Approximate values from a learned model for possibly hypothetical materials (not simulated directly):

body-centered cubic Al, single nickel impurity atom
functional: ML-r2SCAN
heat of solution from its element: -1.02 eV

Nb (Im-3m), dilute Si solute
functional: ML-r2SCAN
heat of solution from its element: -1.10 eV